Neural-network predictions for possibly hypothetical materials (not calculations)

With ML-r²SCAN, we obtain for MoMnCo2 (space group P4/mmm) a formation energy of 0.09 eV per atom.